CsAgO2 [Cmcm]
functional: ML-r²SCAN
elastic constant C12: 16 GPa

Nd3Au3Sb4 [I-43d]
functional: ML-r²SCAN
elastic constant C12: 55 GPa